# ML estimates for known or invented materials (not calculations)

| Compound | Symmetry | Theory | Room-temperature resistivity [μΩ-cm] |
|---|---|---|---|
| Pu₅Sb₄S | I4/m | ML-DFT (r2SCAN) | 80 |
| ZnSbPdPt10Pb | P4/mmm | ML-DFT (r2SCAN) | 40.3 |
| Sc₂NH₂ | P3̄m1 | ML-DFT (r2SCAN) | 17.7 |
| Bi₂InTe₄ | R3̄m | ML-PBEsol+SOC | 149 |